Surrogate-model predictions

{"compound": "alpha-quartz SiO2", "space_group": "P3221", "system": "nearest-neighbor pair of a carbon interstitial and a missing silicon atom", "method": "estimated HSE06", "remark": "shallow levels aren't counted", "thermodynamic +1/0 level above the valence band [eV]": 3.17}
{"compound": "monoclinic HfO2", "system": "complex of interstitial Cu and an extra, interstitial H atom", "method": "ML-estimated HSE06", "remark": "shallow levels aren't counted", "ε(+3/+2) − E_V [eV]": 2.06}